# Learned estimates of DFT results for possibly hypothetical materials (not calculations)

With ML-DFT-r2SCAN, we obtain for HfYCa2P4 (I-4m2) a N(E_F) of 0.323 per eV per atom. With ML-DFT-r2SCAN, we obtain for TiHf2MgN4 (P4/mmm) a N(E_F) of 0.242 per eV per atom. Calculations on Zr2CuScO (P4/mmm) with ML-DFT-r2SCAN yield a N(E_F) of 0.612 per eV per atom. With ML-DFT-r2SCAN, we obtain for YAl (Cmmm) a N(E_F) of 0.369 per eV per atom. With ML-DFT-r2SCAN, we obtain for Ca4NbP2 (I4/m) a N(E_F) of 0.382 per eV per atom. Calculations on Ti3Ge7Mo9 (Cmce) with ML-DFT-r2SCAN yield a N(E_F) of 0.595 per eV per atom. With ML-DFT-r2SCAN, we obtain for Sc6Pd5O (Immm) a N(E_F) of 0.601 per eV per atom. With ML-DFT-r2SCAN, we obtain for InFe4S8 (F-43m) a N(E_F) of 0.426 per eV per atom.